Neural-network predictions for materials that may not exist (not first-principles results):

With ML-HSE06, we obtain for a Nb-for-Sn substitution in SnO₂ [Pbcn] (remark: further charges may be stable) a transition level above valence band (+1/0) of 3.1 eV.

Calculations on Cr on Sb's site in Na3SbO3 [I-43m] with ML-DD-RSH-CAM (remark: further charges may be stable) yield a transition level above valence band (+1/0) of 1.4 eV.

With ML-r2SCAN with HSE06 band edges, we obtain for Ca on Sr's site in Sr2CaTeO6 [C2/m] (remark: further charges may be stable) a transition level above valence band (+1/0) of 0.8 eV.

With ML-r2SCAN with HSE06 band edges, we obtain for a Co-for-Li substitution in NbLiO₃ [R3c] (remark: further charges may be stable) a transition level above valence band (+1/0) of 4.2 eV.

Calculations on a Sb-for-Ge substitution in ZnAg₂GeSe₂S₂ [I4/mmm] with ML-HSE06 (remark: further charges may be stable) yield a transition level above valence band (+1/0) of 0.6 eV.

With ML-r2SCAN with HSE06 band edges, we obtain for Mg on Na's site in Na2PtH6 [Fm-3m] (remark: further charges may be stable) a transition level above valence band (+1/0) of 4.5 eV.

Calculations on interstitial H in LaTa3O9 [C2/m] with ML-r2SCAN with HSE06 band edges (remark: further charges may be stable) yield a transition level above valence band (+1/0) of 3.7 eV.

Calculations on a Sr-for-Ag substitution in ScAgBaSe₃ [P2₁/m] with ML-r2SCAN+rVV10 with HSE06 band edges (remark: further charges may be stable) yield a transition level above valence band (+1/0) of 1.4 eV.

With ML-DD-RSH-CAM, we obtain for In on the W site in WIn₆O₁₂ [R3̄] (remark: further charges may be stable) a transition level above valence band (+1/0) of 2.1 eV.

Calculations on Sr on the Ag site in SrAgCO₃ [P2₁/c] with ML-r2SCAN with HSE06 band edges (remark: further charges may be stable) yield a transition level above valence band (+1/0) of 2.6 eV.

Calculations on a B vacancy defect in TiLiBO₄ [I4̄] with ML-HSE06 (remark: further charges may be stable) yield a transition level above valence band (+1/0) of 2.2 eV.

With ML-HSE06, we obtain for a S vacancy defect in ZrRb₂SO₃ [P3₁] (remark: further charges may be stable) a transition level above valence band (+1/0) of 1.8 eV.

Calculations on interstitial Te in ordered Hg₀.₂₅Cd₀.₇₅Te [P4̄3m] with ML-HSE06 (remark: further charges may be stable) yield a transition level above valence band (+1/0) of 0.3 eV.

With ML-DD-RSH-CAM, we obtain for the H interstitial in Cu₂CaS₂ [P3̄m1] (remark: further charges may be stable) a transition level above valence band (+1/0) of 1.2 eV.

Calculations on a Br-for-O substitution in BaO [P6₃/mmc] with ML-r2SCAN with HSE06 band edges (remark: further charges may be stable) yield a transition level above valence band (+1/0) of 3.8 eV.

With ML-r2SCAN with HSE06 band edges, we obtain for a F-for-O substitution in NbLuO₄ [C2/c] (remark: further charges may be stable) a transition level above valence band (+1/0) of 4.0 eV.

Calculations on the H interstitial in ZnSr₂N₂ [I4/mmm] with ML-HSE06 (remark: further charges may be stable) yield a transition level above valence band (+1/0) of 1.4 eV.

Calculations on Ti on the Ga site in TiGa₂Se₃ [C2/m] with ML-r2SCAN with HSE06 band edges (remark: further charges may be stable) yield a transition level above valence band (+1/0) of 0.3 eV.

With ML-r2SCAN with HSE06 band edges, we obtain for a Cl vacancy defect in Bi₂ErO₄Cl [P4/mmm] (remark: further charges may be stable; 4f levels left out) a transition level above valence band (+1/0) of 2.4 eV.

Calculations on La on B's site in MgBAsO5 [P21/c] with ML-HSE06 (remark: further charges may be stable) yield a transition level above valence band (+1/0) of 1.2 eV.

With ML-HSE06, we obtain for a La-for-Sr substitution in RhInSr₃O₆ [R3̄c] (remark: further charges may be stable) a transition level above valence band (+1/0) of 2.8 eV.

With ML-r2SCAN with HSE06 band edges, we obtain for an O vacancy defect in ZrPb₃O₈ [P1̄] (remark: further charges may be stable) a transition level above valence band (+1/0) of 1.7 eV.

With ML-r2SCAN with HSE06 band edges, we obtain for a K-for-Ba substitution in HfBaN₂ [P4/nmm] (remark: further charges may be stable) a transition level above valence band (+1/0) of 0.0 eV.

With ML-r2SCAN with HSE06 band edges, we obtain for Y on Sr's site in Sr6TiCu3Ge2O15 [P1] (remark: further charges may be stable) a transition level above valence band (+1/0) of 2.7 eV.

With ML-r2SCAN with HSE06 band edges, we obtain for As on Ga's site in GaAlAs2 [P-4m2] (remark: further charges may be stable) a transition level above valence band (+1/0) of 0.9 eV.

Calculations on interstitial H in C₁₈H₁₂N₂O₆ [P1̄] with ML-HSE06 (remark: further charges may be stable) yield a transition level above valence band (+1/0) of 1.6 eV.

With ML-r2SCAN with HSE06 band edges, we obtain for a F-for-O substitution in Ta₃NaO₈ [C2/c] (remark: further charges may be stable) a transition level above valence band (+1/0) of 4.6 eV.

Calculations on a Hf-for-Al substitution in V₃AlO₉ [C2/c] with ML-DD-RSH-CAM (remark: further charges may be stable) yield a transition level above valence band (+1/0) of 3.6 eV.

With ML-DD-RSH-CAM, we obtain for F vacancy in RbTeOF5 [P1] (remark: further charges may be stable) a transition level above valence band (+1/0) of 5.6 eV.

Calculations on S on the vanadium site in GeV₂S₄ [P2₁/m] with ML-r2SCAN+rVV10 with HSE06 band edges (remark: further charges may be stable) yield a transition level above valence band (+1/0) of 0.3 eV.

Calculations on a Pt-for-Ga substitution in GaCaON [Pca2₁] with ML-HSE06 (remark: further charges may be stable) yield a transition level above valence band (+1/0) of 1.6 eV.

Calculations on the Li interstitial in PdRb₂F₆ [Fm3̄m] with ML-HSE06 (remark: further charges may be stable) yield a transition level above valence band (+1/0) of 3.3 eV.